# Estimates from a network trained on simulations for real and hypothetical materials

According to ML-r²SCAN, Pd3P on 3C-SiC(001) has an interface energy of 0.96 J/m².
According to ML-r²SCAN, the tungsten/zinc oxide (0001) interface has an interface energy of -0.11 J/m².
At the ML-r²SCAN level, the erbium arsenide/beryllium telluride (001) interface shows an interface energy of 0.35 J/m².
According to ML-r²SCAN, the vanadium digermanide/3C-SiC (110) interface has an interface energy of 2.41 J/m².
At the ML-r²SCAN level, the Ir$_2$Si/aluminum arsenide (001) interface shows an interface energy of 0.81 J/m².
According to ML-r²SCAN, the MgAg/silicon (110) interface has an interface energy of 0.89 J/m².
According to ML-r²SCAN, the Hf$_2$Cu/zinc telluride (110) interface has an interface energy of 0.45 J/m².
According to ML-r²SCAN, LaCu2 on β-Ga2O3(010) has an interface energy of -1.73 J/m².
At the ML-r²SCAN level, the Ag$_3$Sn/zinc telluride (001) interface shows an interface energy of 0.56 J/m².
At the ML-r²SCAN level, the YIr$_2$/silicon (001) interface, with P segregation shows an interface energy of -0.16 J/m².
According to ML-r²SCAN, the Ni$_2$Ga$_3$/6H-SiC (000$\bar{1}$) interface has an interface energy of 1.89 J/m².
According to ML-r²SCAN, the Pd$_5$In$_3$/zinc telluride (001) interface has an interface energy of 0.82 J/m².
According to ML-r²SCAN, the HfGa$_2$/c-BN (001) interface has an interface energy of 3.34 J/m².
According to ML-r²SCAN, the palladium diantimonide/gallium arsenide (001) interface has an interface energy of 0.92 J/m².
According to ML-r²SCAN, the Nb$_3$Ir/zinc oxide (000$\bar{1}$) interface has an interface energy of -1.00 J/m².
At the ML-r²SCAN level, the AuPb$_2$/silicon (001) interface shows an interface energy of 0.74 J/m².
According to ML-r²SCAN, the titanium monosilicide/cadmium sulfide (000$\bar{1}$) interface has an interface energy of -0.10 J/m².
At the ML-r²SCAN level, the Y$_5$Si$_3$/AlGaN$_2$ (10$\bar{1}$0) interface shows an interface energy of 0.06 J/m².
According to ML-r²SCAN, the Cr$_3$Ga/zinc sulfide (001) interface has an interface energy of 1.58 J/m².
According to ML-r²SCAN, the MgPd/3C-SiC (001) interface has an interface energy of 1.53 J/m².
According to ML-r²SCAN, HfRu on ZnO(10-10) has an interface energy of -1.12 J/m².
At the ML-r²SCAN level, NbB on Ga2AsP(110) shows an interface energy of 1.41 J/m².
At the ML-r²SCAN level, LaSi2 on AlAs(110) shows an interface energy of 0.14 J/m².
At the ML-r²SCAN level, K on GaN(10-10) shows an interface energy of 1.45 J/m².